This document contains no calculations or measurements, only machine-learned estimates of what each named method would give. Some random noise has been added.

At the estimated r2SCAN level, the solute segregation energy (energy with the dopant at its preferred interface site less that with it in the semiconductor) for Nb at an interstitial site at the interface of Er5Si3 on Si(001) (remark: an idealized interface) is about -2.3 eV.
Note on Ge at a site normally held by Si located at the Si(001)/YIn3 (relaxed from COD 1539399) boundary (remark: an idealized interface): interface segregation energy (lowest-energy interface site minus semiconductor bulk site) with estimated r2SCAN is -0.29 eV.
The segregation energy for one Cl atom in an interstitial position at the junction of IrGa and Si(110) (remark: an idealized interface), according to estimated r2SCAN, is -3.55 eV.
If you need the segregation energy (final minus initial energy as the dopant leaves the semiconductor interior for the best interface site) for HfRu on Si(110) with one Na atom in an interstitial position at the interface (remark: an idealized interface), estimated r2SCAN gives -1.7 eV.
Question: For the Ni_i defect at the plane of contact between Pt3Si and Ge(001) (remark: an idealized interface), what is the segregation energy per dopant atom in estimated r2SCAN? Answer: about -1.7 eV.
Next is C at an interstitial site at an interface site in the ZrNi2Si2/Si(001) stack (remark: an idealized interface), where estimated r2SCAN puts the minimum segregation energy (interface minus semiconductor interior, at the most favourable site) at -2.00 eV.
Checked the estimated r2SCAN solute segregation energy (energy with the dopant at its preferred interface site less that with it in the semiconductor) for a single Ta interstitial at the plane of contact between IrSi and SiGe(001) (remark: an idealized interface) and got about -2.0 eV.
This section concerns interstitial Hf sitting between the Ca film and the Ge(001) surface (remark: an idealized interface), whose interfacial dopant segregation energy in estimated r2SCAN is about -1.37 eV.
For the Ti_i defect at the amorphous TiO2/Si(001) interface (remark: an idealized interface; a learned potential made the glass), the interface segregation energy (referenced to the dopant inside the semiconductor, negative if the best interface site attracts it) at the estimated r2SCAN level of theory is about -1.88 eV.
Within the estimated r2SCAN approximation, the dopant segregation energy for the B_Ge substitutional defect at the buried interface of amorphous Lu2O3-covered Ge(001) (remark: an idealized interface; a learned potential made the glass) takes the value -1.77 eV.
The bulk-to-interface transfer energy (dopant energy at the best interface site minus that in the semiconductor) that estimated r2SCAN assigns to the B_Si substitutional defect at the plane of contact between amorphous Sc0.6La0.4O1.5 and Si(001) (remark: an idealized interface; a learned potential made the glass) is -0.2 eV.
